Rough figures, taken from calculations and perturbed at random

crystal & symmetry & case & theory & remark & result \\
\hline
Si2N2O & Cmc21 & interstitial Sn diffusion, orthorhombic, charge +2 & approximate r2SCAN & - & hopping barrier for long-range diffusion (along [0 0 1]) 1.12 eV \\
rhombohedral LaAlO3 & R-3c & complex of the La monovacancy and a vacant O site at nearest-neighbour separation & approximate HSE06 & - & neutral-state association energy 6.98 eV \\
GeO2 & - & interstitial Ti atoms carrying total charge +4, rutile & approximate r2SCAN & In r2SCAN a form with the displaced host atom further from the guest, or the host further rearranged, lies up to 0.3 eV below the lowest compact form & rate-limiting migration barrier (along [0 0 1]) 0.74 eV \\
diamond & - & single B atom replacing C next to one C atom in an interstitial position & approximate HSE06 & - & charge-neutral pair binding energy 2.3 eV \\
m-ZrO2 & - & nearest-neighbor pair of an extra, interstitial O atom and Si substituting for Zr & approximate HSE06 & - & binding energy (positive if they attract) (between neutral defects) 1.2 eV \\
monoclinic HfO2 & P21/c & complex of substitutional scandium on the hafnium sublattice and the oxygen vacancy & approximate HSE06 & at or just beyond a band edge in HSE06 & -2/-3 level, VBM-referenced 5.77 eV \\
2H-AlN & - & interstitial N atom and an interstitial N atom on neighbouring sites & approximate HSE06 & - & binding energy (positive if they attract) (N_i(0) + N_i(0) → N_i–N_i(0)) 1.38 eV \\
wurtzite GaN & P63mc & O substituting for N with Li on the Ga sublattice as its nearest neighbour & approximate HSE06 & - & transition level for +1/0 relative to the VBM 0.38 eV \\
SiGe & F-43m & Ru interstitial in the 0 charge state, ordered zinc-blende, unpaired electrons: 2 & approximate HSE06 & The search reached its limit of time before it had tried every likely hop, so a lower path is likelier than usual & long-range migration barrier (in all three dimensions) 1.01 eV \\
Al2O3 & R-3c & Si_Al with a neighbouring V_Al, q = -2, corundum & approximate r2SCAN & - & hopping barrier for long-range diffusion (within the (0 0 1) plane) 2.46 eV \\
HfZrO4 & Pc & substitutional Ta on the Hf site next to Mg substituting for Hf, an ordered alloy & approximate HSE06 & - & defect-pair binding energy for Mg_Hf(-1) + Ta_Hf(+1) → Mg_Hf–Ta_Hf(0) 0.27 eV \\
α-quartz SiO2 & - & P on Si's site next to a vacancy of Si & approximate HSE06 & - & binding energy (positive if they attract) (between neutral defects) 4.9 eV \\
4H-SiC & - & F at a C site paired with Ga at a Si site & approximate HSE06 & - & +2/0 thermodynamic level below the CBM 0.63 eV \\
diamond cubic Si & Fd-3m & silicon vacancy next to a lithium atom at an interstitial site & approximate HSE06 & the atom fills the vacancy & +1/0 level relative to the VBM 0.2 eV \\
SrTiO3 & I4/mcm & mobile interstitial S [0], tetragonal & approximate r2SCAN & - & rate-limiting migration barrier (in all three dimensions) 0.32 eV \\
zinc-blende CdTe & F-43m & Ag on Cd's site next to P on Te's site & approximate HSE06 & the host may rearrange around Ag_Cd–P_Te(0); the host may rearrange around P_Te(+1) & complex binding energy, Ag_Cd(-1) + P_Te(+1) → Ag_Cd–P_Te(0) 0.51 eV \\
YOF & R-3m & diffusing Ga interstitials carrying total charge +3, rhombohedral & approximate r2SCAN & In r2SCAN a form with the displaced host atom further from the guest, or the host further rearranged, lies up to 0.4 eV below the lowest compact form; In r2SCAN the search met a form with two or more host atoms on other elements' sites, 2.1 eV under the path's top & migration enthalpy (within the (0 0 1) plane) 1.84 eV \\
Si3N4 & - & N-site As with an adjacent N vacancy with charge +1, β-phase & approximate HSE06 & - & migration barrier (along [0 0 1]) 4.57 eV \\
rock-salt TiN & - & substitutional Ga on the Ti sublattice diffusing with a Ti vacancy & approximate r2SCAN & The lowest form has the vacancy as far from the guest as the definition allows, so they may repel, and be kept together only by the definition & migration barrier (in all three dimensions) 3.69 eV \\
zinc-blende AlAs & - & O substituting for As as a nearest neighbour of the Al monovacancy & approximate HSE06 & v_Al can rearrange into a lower defect & charge-conserving binding energy for O_As(+1) + v_Al(-3) → O_As–v_Al(-2) 2.24 eV \\
wurtzite ZnO & - & first-neighbour pair formed by the H_i defect and In occupying one Zn site & approximate HSE06 & - & binding energy (positive if they attract) (In_Zn(+1) + H_i(+1) + 2 e⁻ → In_Zn–H_i(0)) -0.16 eV \\
bulk hexagonal BN & - & Si on B's site next to a vacancy of N & approximate HSE06 & - & -1/-2 charge-state transition energy above the VBM 4.71 eV \\
B1 MgO & - & complex of Ga substituting for Mg and Ga substituting for Mg & approximate HSE06 & - & thermodynamic 0/-2 level above the valence band 5.89 eV \\
garnet Y3Al5O12 & - & interstitial Mo atoms in the +2 charge state, unpaired electrons: 2 & approximate r2SCAN & - & migration enthalpy (in all three dimensions) 0.99 eV \\